Provenance: each value below was estimated by a machine-learned model emulating the named method, and none was calculated or measured. Some random noise has been added.

Estimated r2SCAN | substitutional P on the Ge site placed at the Ni2Ge-on-Ge(001) interface (remark: an idealized interface) | best-site segregation energy (interface minus semiconductor interior) | -0.69 eV
When a single C atom replacing Si sitting between the VN film and the Si(111) surface (remark: an idealized interface) is treated with estimated r2SCAN, the interface segregation energy (lowest-energy interface site minus semiconductor bulk site) is -0.72 eV.
Estimated r2SCAN | the Ta2Si/Si(001) interface with an extra S atom between lattice sites (remark: an idealized interface) | interface segregation energy | about -3.07 eV
The estimated r2SCAN prediction for the segregation energy (negative when the best interface site is more stable than a site inside the semiconductor) of Mn at an interstitial site at the SiGe(110) face beneath a layer of Fe3Si (D03) (remark: an idealized interface) is -2.9 eV.
Our estimated r2SCAN estimate of the dopant segregation energy (best interface site relative to the semiconductor interior, negative if the interface is preferred) for substitutional Sb on the Si site at the TiAl3/Si(001) interface (remark: an idealized interface) is -0.4 eV.
Result for the Pd interstitial at the HfGe (FeB type)/Ge(110) interface (remark: an idealized interface), estimated r2SCAN level, interface segregation energy: about -1.9 eV.
We report the estimated r2SCAN interfacial segregation energy (energy at the preferred interface site, taking the semiconductor interior as zero) for an interstitial C atom placed at the Zr2Si-on-Si(111) interface (remark: an idealized interface) as -2.98 eV.
Checked the estimated r2SCAN segregation energy (minimum dopant energy over interface sites minus its energy within the semiconductor) for Pt at an interstitial site at the buried interface of SrSi-covered Si(110) (remark: an idealized interface) and got -2.6 eV.
Within estimated r2SCAN, the dopant segregation energy (positive if the dopant prefers the semiconductor interior to every interface site) for substitutional In in the interfacial region of Cu/Si(110) (remark: an idealized interface) comes to -1.0 eV.
If estimated r2SCAN is used for the vanadium interstitial sitting between the Cr film and the Ge(001) surface (remark: an idealized interface), the resulting interfacial segregation energy (energy at the preferred interface site, taking the semiconductor interior as zero) is -4.06 eV.
The short answer is that the estimated r2SCAN dopant segregation energy for substitutional P at the plane of contact between Hf2Pd and Si(001) (remark: an idealized interface) is about -1.17 eV.
The estimated r2SCAN segregation energy (best interface site versus semiconductor bulk, negative values favour pile-up) for interstitial S at the Rh (fcc)/Si(001) interface (remark: an idealized interface) is -1.74 eV.
With estimated r2SCAN, the interface segregation energy for a single Sc interstitial sitting between the Mo3Ge (A15) film and the Si(110) surface (remark: an idealized interface) is -2.80 eV.
The estimated r2SCAN data give the segregation energy (dopant energy at the best interface site minus that inside the semiconductor) for Se at a site normally held by Si in the interfacial region of YAs (rock salt)/Si(001) (remark: an idealized interface) as -2.86 eV.
